La3Ir2Pt2Ge4 [Immm] / ML-r²SCAN / shear modulus 54 GPa
InAs0.1875P0.8125/InP on AlP0.4375Sb0.5625(001) / ML-HSE06 with spin–orbit coupling (remark: this method failed a lab check) / electron barrier from the first layer into the second 0.09 eV
stibiotantalite (TaSbO₄) / ML-GW (G0W0 from r²SCAN) / estimated band gap 4.71 eV
SrF₂ (strontium fluoride) [P4/nmm, No. 129] / ML-HSE06 / electronic permittivity 2.16
Al₂O₃-SiO₂-Sc₂O₃-SrO glass (molar ratio 43.5:38.2:9.2:9.2) / ML-r²SCAN (remark: a learned potential made the glass) / formation energy -3.16 eV/atom
SrSeO₃ (strontium selenite) [P2₁/m, No. 11], substitutional Li impurity at the Sr site / ML-r²SCAN with HSE06 band edges (remark: further charges may be stable) / transition level above valence band (0/-1) 1.22 eV
Al (111)–Zr-terminated SrZrO₃ (101) interface / ML-r²SCAN+rVV10 with HSE06 band edges / electron barrier 1.31 eV
CoAsS (010) (Pca2₁) grown on Nb₃Se₄ (101̄0) (P6₃/m) / ML-r²SCAN+rVV10 (remark: this method failed a lab check) / work of separation 1.32 J/m²
Cmc21 Cs2S3(110) on Pm-3m BaSnO3(110) / ML-r²SCAN+rVV10 with HSE06 band edges / valence offset (film less substrate) 2.26 eV
Cr₃TaC₄ [Pm3̄m, No. 221] / ML-r²SCAN / mean linear thermal expansion at 300 K 6.8 ppm/K
ordered Mg₀.₂₅Hg₀.₇₅Se [P4̄3m, No. 215] / ML-r²SCAN+rVV10 (remark: without LO-TO splitting) / top optical phonon 279 cm-1
CsCuTiSeS₂ [P2₁, No. 4] / ML-r²SCAN and r²SCAN+rVV10 / static permittivity 9.6
LaMnAl₂ [P4mm, No. 99] / ML-r²SCAN / energy of formation -0.34 eV/atom
Sc₃Au/a-Al₂O₃ / ML-r²SCAN (remark: a learned potential made the glass) / unrelaxed work of separation 3.85 J/m²
Co₃Al₂As₂(061) slab [Cmmm, No. 65] / ML-r²SCAN / adsorption energy of C by r2SCAN 2.75 eV
V₁₂Cr₁₅Ga₈Cu₅ [Pm3̄m, No. 221] / ML-r²SCAN / shear modulus 73 GPa